Estimates only: a machine-learned model predicted what each named method would give, and no value below is a calculation or measurement. Some random noise has been added.

In estimated hybrid DFT (HSE06), the binding energy (positive if they attract) (between neutral defects) associated with an As–Br defect pair (As(Te)–Br(Te)) in zinc telluride (ZnTe) is about 2.0 eV.
The binding energy of the complex for neutral defects (positive means attraction) obtained with estimated hybrid DFT (HSE06) for the Sb-Na pair (Sb(O)–Na(i)) in α-SnO (P4/nmm) is 1.36 eV.
Property: binding energy Eb (neutral defects, energy released on pairing); system: a hydrogen substitutional on oxygen neighboring a lithium substitutional on beryllium (H_O–Li_Be) in wurtzite BeO; estimated hybrid DFT (HSE06) value: 1.6 eV.
For Si on Ga's site next to interstitial Mn in zinc-blende GaAs (F-43m), the binding energy (neutral pair from neutral constituents, positive = bound) at the estimated hybrid DFT (HSE06) level of theory is 0.4 eV.
For an Y_Si-Sb_N pair in beta-silicon nitride, the pair binding energy for neutral defects (positive means attraction) expected from estimated hybrid DFT (HSE06) is 4.04 eV.
Entry for Sb_{Ti}-Au_{i} in anatase TiO2: estimated hybrid DFT (HSE06) binding energy of the complex (neutral pair from neutral constituents, energy released on pairing) = about 1.7 eV.
Using estimated hybrid DFT (HSE06), we find that the binding energy (positive if they attract) (between neutral defects) for the Ti-Zn pair (Tiᵢ–Znᵢ) in wurtzite zinc monoxide is 0.55 eV.
Property: pair binding energy (isolated defects minus complex) for neutral defects; system: a zinc monovacancy complexed with yttrium substituting for zinc in B4 zinc(II) oxide; estimated hybrid DFT (HSE06) value: about 2.48 eV.
For reference, the estimated hybrid DFT (HSE06) association energy (neutral pair from neutral constituents, positive if bound) for a nearest-neighbor H_i–Sc_i pair in cubic Sc2O3 is 1.84 eV.
Applied to Zn on La's site next to Zr on La's site in hexagonal La2O3 (P-3m1), estimated hybrid DFT (HSE06) gives the pair binding energy (> 0 is attractive) for neutral pair from neutral constituents as about 3.90 eV.
